Calculated results with some random noise added

{"compound": "m-HfO2", "system": "indium–scandium complex (In_{Hf}–Sc_{Hf})", "method": "approximate hybrid DFT (HSE06)", "remark": "the host may rearrange around In_Hf–Sc_Hf(+1); the host may rearrange around In_Hf(+1); the host may rearrange around Sc_Hf(+1)", "binding energy (positive if they attract) (Fermi level at the host's own trapped hole's level) [eV]": 0.2}
{"compound": "4H-SiC", "space_group": "P63mc", "system": "interstitial N next to interstitial N", "method": "approximate hybrid DFT (HSE06)", "remark": "N_i can rearrange into a lower defect", "binding energy (positive if they attract) (N_i(0) + N_i(0) → N_i–N_i(0)) [eV]": 2.38}